Approximate values from a learned model for possibly hypothetical materials:

Calculations on C12H8N4S4Zn (C2/c, No. 15) with ML-r2SCAN+rVV10 yield an electron effective mass of 6 electron masses. Calculations on Se37Cl28O4 (I-4, No. 82) with ML-r2SCAN+rVV10 yield an electron effective mass of 6 electron masses. With ML-r2SCAN meta-GGA, we obtain for La2InRhO6 (Fm-3m) an electron effective mass of 1.1 electron masses. With ML-r2SCAN+rVV10, we obtain for Sr2(Ge2HO4)2(Ge2O4)·2H2O (P21/c, No. 14) an electron effective mass of 1.9 electron masses. Calculations on Sr2Br3F (C2/m, No. 12) with ML-r2SCAN+rVV10 yield an electron effective mass of 0.4 electron masses. With ML-r2SCAN meta-GGA, we obtain for MgNa2H4 (Pnma, No. 62) an electron effective mass of 0.7 electron masses. With ML-r2SCAN+U, we obtain for Be4MnO5 (R3m) an electron effective mass of 0.6 electron masses. Calculations on CoVGe2O6 (P-1, No. 2) with ML-r2SCAN+U yield an electron effective mass of 5 electron masses. Calculations on MgCa2BaCl8 (P2/m, No. 10) with ML-r2SCAN+rVV10 yield an electron effective mass of 0.9 electron masses. With ML-r2SCAN+rVV10, we obtain for RbBGeSe3 (P21/m, No. 11) an electron effective mass of 0.5 electron masses. With ML-r2SCAN+rVV10, we obtain for C5H4Cl2Cu3N3 (P21/m) an electron effective mass of 4 electron masses. Calculations on Zr3YNaCs8As8 (P222, No. 16) with ML-r2SCAN meta-GGA yield an electron effective mass of 1.3 electron masses. Calculations on V4P4H8SeO (P4/mmm) with ML-r2SCAN+rVV10 yield an electron effective mass of 1.6 electron masses. Calculations on PbSb2Mo2O11 (R-3m) with ML-r2SCAN meta-GGA yield an electron effective mass of 2.1 electron masses. With ML-r2SCAN meta-GGA, we obtain for PaNSe (P4/nmm) an electron effective mass of 1.1 electron masses. With ML-r2SCAN+rVV10, we obtain for Si2S3 (Pnma) an electron effective mass of 0.6 electron masses.